Estimates, from a fitted model

Columns: ML-estimated volume per atom [Å³/atom]; ML-estimated volume modulus [GPa]; ML-estimated thermal conductivity λ [W/mK]
LiRb2SbS4 28.8, 18.4, 0.9
CaMgSbO4F [Cc, monoclinic] 12.16, 110, 2.8
Cd2BAs 18.60, 62, 11
Hg0.7Zn0.3S 23.4, 62, 1.0
Ti0.99Hf0.01N 9.64, 304, 63
Sr3IrPbO6 15.00, 112, 1.4
Ca3In4Pd8 19.35, 95, 49
PrFe0.78Ru0.22AsO [P4/nmm, tetragonal] 17.23, 98, 2.8